{"compound": "InAs0.8125P0.1875/MgSe on GaSb(001)", "method": "ML-HSE06 + spin-orbit coupling", "remark": "this method failed a lab check", "electron barrier from the first layer into the second [eV]": 1.26}
{"compound": "Zr5Tl2C3", "space_group": "R-3m", "method": "ML-r2SCAN", "formation energy [eV per atom]": -0.82}
{"compound": "amorphous Si14S4Te82", "method": "an ML model of a learned potential", "density [g/cm³]": 5.07}
{"compound": "BaCuBr3", "space_group": "Pnma", "method": "ML-r2SCAN+rVV10", "shear modulus [GPa]": 12.5}
{"compound": "Al0.0625Ga0.9375As0.4375Sb0.5625/In0.5625Al0.4375As0.5625Sb0.4375 on InAs0.75P0.25(001)", "method": "ML-HSE06 + spin-orbit coupling", "remark": "this method failed a lab check", "hole barrier from the first layer into the second [eV]": 0.27}
{"compound": "Ag32PdPt16Sn15", "space_group": "No. 42", "method": "ML-r2SCAN", "predicted band gap [eV]": 0.00}
{"compound": "B2Cr2Hf (105)", "space_group": "No. 139", "method": "ML-r2SCAN", "work function [eV]": 4.02}
{"compound": "BaSnF6 (10-10) [R-3]/Zn2SnO4 (001) [Imma] [spinel (100)] stack", "method": "ML-r2SCAN+rVV10", "remark": "this method failed a lab check", "work of separation [J/m²]": 0.80}
{"compound": "Co2Fe2Pd2Rh (103)", "space_group": "No. 123", "method": "ML-r2SCAN", "work function [eV]": 4.75}
{"compound": "As8AuPd3", "space_group": "No. 148", "method": "ML-r2SCAN", "predicted band gap [eV]": 0.00}
{"compound": "1L-Bi2Se3 on a TiSe2 electrode", "method": "ML-r2SCAN+rVV10", "unrelaxed work of separation [J/m²]": 0.25}
{"compound": "Ge2Sb2Te5 (0001) [P-3m1]/HoTl (110) [Pm-3m] stack", "method": "ML-r2SCAN+rVV10", "remark": "this method failed a lab check", "work of separation [J/m²]": 1.14}
{"compound": "HfIr3/InGaAs2 (001) contact", "method": "ML-r2SCAN", "interface energy [J/m²]": 0.84}
{"compound": "Cu2Se4SiZn", "space_group": "No. 31", "system": "Zn-site Li (LiZn)", "method": "ML-r2SCAN with HSE06 band edges", "remark": "further charges may be stable", "transition level above valence band (0/-1) [eV]": 0.06}
{"compound": "InPd2Te", "space_group": "No. 59", "method": "ML-r2SCAN", "formation energy [eV per atom]": -0.47}
{"compound": "amorphous Ge20Sb9Si71", "method": "ML-r2SCAN+rVV10", "remark": "a learned potential made the glass", "density [g/cm³]": 4.09}
{"compound": "CaO12W6", "space_group": "No. 148", "method": "ML-r2SCAN", "electronic permittivity by r2SCAN": 5.92}
{"compound": "O8P2PbRu", "space_group": "No. 12", "method": "ML-r2SCAN", "electronic permittivity": 4.80}
{"compound": "glassy 37.9Nb2O5-42.8TiO2-13.8WO3-5.5SiO2 (mol%)", "method": "ML-r2SCAN", "remark": "a learned potential made the glass", "static dielectric constant": 22.2}
{"compound": "AlF3 (11-20) [R-3c] covered by ZrH2 (112) [I4/mmm]", "method": "ML-r2SCAN+rVV10 with HSE06 band edges", "remark": "this method failed a lab check", "electron barrier [eV]": 2.63}
{"compound": "BeGe3La (10-10)", "space_group": "No. 194", "method": "ML-r2SCAN+rVV10", "work function [eV]": 3.83}
{"compound": "Ir (001) on top of HfC (001)", "method": "ML-r2SCAN+rVV10", "remark": "this method failed a lab check", "work of separation [J/m²]": 3.89}
{"compound": "MoNSc (001)", "space_group": "No. 129", "method": "ML-RPBE", "adsorption energy of H by RPBE [eV]": 0.44}
{"compound": "RhRu electrode on a-ZrO2", "method": "ML-r2SCAN", "remark": "a learned potential made the glass; this method failed a lab check", "effective work function [eV]": 4.58}